Values estimated by a neural network for known or invented materials.

AlB₄Ga₂MnO₁₂ [C2], temperature: 300 K | ML-r²SCAN | lattice thermal conductivity κ_pure of isotopically pure material 12.3 W/(m K)